ML estimates for possibly hypothetical materials

With ML-DFT-r2SCAN, we obtain for the interchange of one Pd atom and one Nb atom in NbPd6Te (No. 123) (charge: 0) an energy cost of swapping two nearby atoms of 1.04 eV.

With an ML model of a dielectric-dependent hybrid with spin–orbit coupling, we obtain for the β-In0.25Al0.75GaO3/β-Al0.75In0.5Ga0.75O3 heterojunction grown on β-Ga2O3(−201) (remark: this method failed a lab check) a conduction-band edge of β-Al0.75In0.5Ga0.75O3 above that of β-Al0.75In0.25GaO3 of -0.31 eV.

Calculations on CaMgPt2Ge2 (No. 164) with ML-DFT-PBEsol yield a predicted electronic band gap of 0.00 eV.

With ML-HSE06 with spin-orbit coupling where it matters, over all directions, we obtain for ordered In0.5Ga0.5Sb (No. 88) a conduction-band effective mass of 0.075 m_e.

Calculations on CsSn (No. 142) with ML-DFT-r2SCAN yield a rigidity modulus of 6.3 GPa.

Calculations on a Mo (110)/Pt2Si (112) stack with ML-r²SCAN+rVV10 (remark: this method failed a lab check) yield an ideal work of separation of 4.24 J/m².

With ML-DFT-HSE06, we obtain for glassy As45Ge18S24Si13 (remark: a learned potential made the glass) a predicted bandgap without tail states of 1.88 eV.

Calculations on an amorphous SiO2/HfO2 gate stack with 50% Rb–50% Y oxide dipole layer with ML-DFT-r2SCAN (remark: a learned potential made the glass; this method failed a lab check; the HfO2 is largely crystalline) yield a Vt shift of -1.264 V.

Calculations on amorphous As43Si25Te32 with ML-r²SCAN+rVV10 (remark: a learned potential made the glass) yield a Young modulus of 25.1 GPa.

With ML-DFT-HSE06, we obtain for Cu8Cr4Ge7O24 (No. 10) an E_form of -1.50 eV atom⁻¹.

Calculations on Ni3B7BrO13 (No. 82) with ML-r²SCANh yield an ε(0) of 9.2.

Calculations on AlSiSe3 (P-31m) with ML-r²SCAN+rVV10 yield a predicted electronic band gap of 2.18 eV.